All values below are estimates from a machine-learned model of what the named method would give, not calculations or measurements. Some random noise has been added.

The short answer is that the ML-estimated DFT (r2SCAN) bulk-to-interface segregation energy for substitutional In at the interface between Y3Si5 (AlB2 type with ordered vacancies) and Ge(001) (remark: an idealized interface) is -0.9 eV.
Entry for interstitial C at the boundary between Si(001) and a film of WGe2 (MoSi2 type) (remark: an idealized interface): ML-estimated DFT (r2SCAN) interface segregation energy = -2.7 eV.
ML-estimated DFT (r2SCAN) dopant segregation energy (positive if the dopant prefers the semiconductor interior to every interface site) for a single Co interstitial at an interface site in the NbPt2 (relaxed from COD 1523673)/Si(111) stack (remark: an idealized interface): -1.9 eV.
The best-site segregation energy that ML-estimated DFT (r2SCAN) assigns to an interstitial Ag atom at the interface of VH2 on Si(001) (remark: an idealized interface) is -2.3 eV.
If ML-estimated DFT (r2SCAN) is used for Zn at an interstitial site at the PtGe2 (CaCl2 type)/Si(001) interface (remark: an idealized interface), the resulting segregation energy per atom (most stable interface position minus a position inside the semiconductor) is -2.6 eV.
We consider the PdSi/Si(110) interface with a single C interstitial (remark: an idealized interface), for which the ML-estimated DFT (r2SCAN) segregation energy (final minus initial energy as the dopant leaves the semiconductor interior for the best interface site) is about -1.9 eV.
According to ML-estimated DFT (r2SCAN), the segregation energy (best interface site versus semiconductor bulk, negative values favour pile-up) for an interface between SnO2 and Si(001) containing Al on the Si sublattice (remark: an idealized interface; a learned potential made the glass) equals -1.4 eV.
